Estimates, from a fitted model

Each compound, then its ML-estimated average atomic volume [Å^3]
Sn2F3CVO3Br2: 19.9
Fe4Sb3H6N8O8: 12.9
Na2FeH4S2O10: 10.4
DyInPd intermetallic (P-62m): 21
Zn2NBr0.44I0.56: 19.2
CoH15PdN5F5: 8.7
ScLiN2O5: 11.8
calcium magnesium fluoride CaMg2F6: 12.2
rubidium cesium carbide Rb0.8Cs0.2C8: 13.2
CsYS2: 29
TaSRh5 (Cmcm): 14.3
Ru5MgC17O16 (P-1): 16.4
Sc(IrSn)6 intermetallic: 18.6
BeAgI4NF4 (Pca2_1): 25
Ba0.8Sr0.2CuF4: 14.2
SnSeNOF5: 15.5
KSbCl6: 29
MgDy3 intermetallic: 29
W4Nb3S15Br: 19.8
SrH8Ir2C4Br2O4: 13.8
Pt4Mg8Dy16Sr17O57: 13.5
NaKP2O6: 14.3
NaSbH2OF6: 12.4
Fe3TeP2Pb3O14: 13.8
SrNdGa intermetallic: 33
KPr2IrO6: 14.4
BaYb2S4: 25
AgC5K2N5S5Zn: 21
Pr4O3N2: 16.8
Na2P3BrH6Sn4O12: 14.2
Fe2TaSe2: 16.9
CuH8Sb3O10: 10.5